Estimates for ideal, clean interfaces

Crystal & Method & Remark & Ideal work of separation [J/m^2] \\
\hline
W$_{5}$Si$_{3}$(101) [I4/mcm] on top of Hf$_{3}$Ge$_{2}$(110) [P4/mbm] & ML-predicted r²SCAN+rVV10 & - & 4.41 \\
Ga$_{2}$O$_{3}$(100) [C2/m] on top of CuI(100) [F$\bar{4}$3m] & ML-predicted r²SCAN+rVV10 & - & 0.4 \\
Ir$_{2}$Si(100) [Pnma] on top of LaCu$_{2}$(10$\bar{1}$1) [P6/mmm] & ML-predicted r²SCAN+rVV10 & - & 3.52 \\
SiTe$_{2}$(0001) [P$\bar{3}$m1] on top of AgCuS(001) [Cmcm] & ML-predicted r²SCAN+rVV10 & this method failed a lab check: work of separation & 0.82 \\
C(0001) [P6$_{3}$/mmc] on top of LaMg(100) [Pm$\bar{3}$m] & ML-predicted r²SCAN+rVV10 & - & 1.19 \\
HgCdTe$_{2}$(001) [P$\bar{4}$m2] [zincblende (100)] on top of RbCl(100) [Fm$\bar{3}$m] & ML-predicted r²SCAN+rVV10 & - & 0.25 \\
Nb(110) [Im$\bar{3}$m] on top of AgAlSe$_{2}$(101) [I$\bar{4}$2d] & ML-predicted r²SCAN+rVV10 & this method failed a lab check: work of separation & 2.26 \\
YSi$_{2}$(10$\bar{1}$0) [P6/mmm] on top of CuBSe$_{2}$(110) [I$\bar{4}$2d] & ML-predicted r²SCAN+rVV10 & this method failed a lab check: work of separation & 0.54 \\
Cu(100) [Fm$\bar{3}$m] on top of TaIrTe$_{4}$(001) [Pmn2$_{1}$] & ML-predicted r²SCAN+rVV10 & - & 1.11 \\
Zn(0001) [P6$_{3}$/mmc] on top of LaCuO$_{3}$(10$\bar{1}$4) [R$\bar{3}$c] & ML-predicted r²SCAN+rVV10 & - & 1.94 \\
Cs(110) [Im$\bar{3}$m] on top of BaSiN$_{2}$(010) [Cmce] & ML-predicted r²SCAN+rVV10 & this method failed a lab check: work of separation & 0.26 \\
CoSi(100) [P2$_{1}$3] on top of GaSb(100) [F$\bar{4}$3m] & ML-predicted r²SCAN+rVV10 & this method failed a lab check: work of separation & 1.9 \\
Sn(100) [I4$_{1}$/amd] on top of CaZrO$_{3}$(001) [Pnma] & ML-predicted r²SCAN+rVV10 & this method failed a lab check: work of separation & 0.68 \\
YTaO$_{4}$(001) [P2/c] on top of ZrS$_{3}$(001) [P2$_{1}$/m] & ML-predicted r²SCAN+rVV10 & - & 0.28 \\
Cu$_{3}$Au(111) on a rutile-structured SiO$_{2}$(110) substrate & ML-predicted r²SCAN+rVV10 & this method failed a lab check: a work of adhesion's change between two substrates & 0.73 \\
K(110) on a WC-terminated W$_{2}$C(110) substrate & ML-predicted r²SCAN+rVV10 & this method has passed no lab check, and failed one on pairs that react & 1.28 \\
HfSi(210) [Pnma] on top of InPO$_{4}$(011) [Cmcm] & ML-predicted r²SCAN+rVV10 & this method failed a lab check: work of separation & 1.81 \\
TlI(001) [Cmcm] on top of LiZnP(110) [F$\bar{4}$3m] & ML-predicted r²SCAN+rVV10 & - & 0.58 \\
WB(112) [I4$_{1}$/amd] on top of Cu(110) [Fm$\bar{3}$m] & ML-predicted r²SCAN+rVV10 & - & 3.34 \\
Pnma HfSi(001) on P42/mnm TaO2(110) & ML-predicted r²SCAN+rVV10 & - & 2.06 \\
Cu$_{3}$Al(021) [Pmmn] on top of Ag(111) [Fm$\bar{3}$m] & ML-predicted r²SCAN+rVV10 & - & 2.45 \\
SrRuO$_{3}$(100) [Pnma] on top of Rb$_{2}$Se(110) [Fm$\bar{3}$m] & ML-predicted r²SCAN+rVV10 & this method failed a lab check: work of separation & 1.1 \\
BaZrO$_{3}$(100) [Pm$\bar{3}$m] on top of As$_{2}$Te$_{3}$(100) [C2/m] & ML-predicted r²SCAN+rVV10 & - & 0.29 \\
Fm-3m KH(110) on I-42d ZnGeAs2(101) & ML-predicted r²SCAN+rVV10 & - & 0.86 \\
Cr$_{2}$AlC(0001) [P6$_{3}$/mmc] on top of SrIn$_{2}$O$_{4}$(100) [Pnma] & ML-predicted r²SCAN+rVV10 & this method failed a lab check: work of separation & 3.46 \\
BaMoO$_{3}$(100) [Pm$\bar{3}$m] on top of Cu$_{2}$ZnSnSe$_{4}$(100) [I$\bar{4}$] & ML-predicted r²SCAN+rVV10 & this method failed a lab check: work of separation & 1.15 \\
Ti$_{2}$GaN(0001) [P6$_{3}$/mmc] on top of TiB(101) [Pnma] & ML-predicted r²SCAN+rVV10 & - & 4.74 \\
Li(110) [Im$\bar{3}$m] on top of HfO$_{2}$(111) [Fm$\bar{3}$m] & ML-predicted r²SCAN+rVV10 & this method failed a lab check: work of separation & 1.22 \\
Rh$_{2}$P(110) [Fm$\bar{3}$m] on top of NiB(010) [Cmcm] & ML-predicted r²SCAN+rVV10 & - & 2.82 \\
AuZn(111) [Pm$\bar{3}$m] on top of NbRh$_{3}$(110) [Pm$\bar{3}$m] & ML-predicted r²SCAN+rVV10 & - & 3.9 \\
Li(110) [Im$\bar{3}$m] on top of HfIr$_{3}$(111) [Pm$\bar{3}$m] & ML-predicted r²SCAN+rVV10 & - & 2.84 \\
Ni(001) on a ZrSi(111) substrate & ML-predicted r²SCAN+rVV10 & this method has passed no lab check, and failed one on pairs that react & 4.13 \\